| formula | space group | functional | remark | result |
|---|---|---|---|---|
| Tl(0001) on 4H-type SiC(10−10) | - | ML-r2SCAN+rVV10 with HSE06 band edges | - | n-type barrier height 1.71 eV |
| monoclinic Rb4LiMg8TeBr19 | P2 | ML-HSEsol | - | enthalpy of formation -1.67 eV/atom |
| monoclinic Ce3Nb4Ag3As3O25 | C2/c | ML-r2SCAN | - | static εr 29.8 |
| rhombohedral CdGaSbSe | R3m | ML-GW (G0W0@r2SCAN) | - | estimated energy band gap 1.02 eV |
| triclinic SrCaYTaO6 | P-1 | ML-r2SCAN+U+rVV10 | - | enthalpy of formation -3.56 eV/atom |
| YAg(111)/ThOS(001) stack | - | ML-r2SCAN+rVV10 | this method failed a lab check | work of separation W_sep 1.49 J/m^2 |
| hexagonal La(0001)/SnO2(101) stack | - | ML-r2SCAN+rVV10 | this method failed a lab check | work of separation W_sep 4.72 J/m^2 |
| tetragonal CeFeRu | P4/nmm | ML-r2SCAN | - | unscreened plasma frequency 2.64 eV |